{"compound": "Co in the Mo matrix (T = 400 K)", "method": "ML-r2SCAN", "GB segregation free energy [eV]": -1.1}
{"compound": "S in the W matrix (T = 600 K)", "method": "ML-r2SCAN", "GB segregation free energy [eV]": -2.9}
{"compound": "Sn in the Al matrix (T = 900 K)", "method": "ML-r2SCAN", "GB segregation free energy [eV]": -0.6}
{"compound": "Mn in the Rh matrix (T = 750 K)", "method": "ML-r2SCAN", "GB segregation free energy [eV]": -0.1}
{"compound": "Te in the Ru matrix (T = 550 K)", "method": "ML-r2SCAN", "GB segregation free energy [eV]": -1.0}
{"compound": "V in Co at 600 K", "method": "ML-r2SCAN", "GB segregation free energy [eV]": -0.2}
{"compound": "Li in the Ru matrix (T = 800 K)", "method": "ML-r2SCAN", "GB segregation free energy [eV]": -0.5}
{"compound": "Rh in hcp Co at 650 K", "method": "ML-r2SCAN", "GB segregation free energy [eV]": -0.2}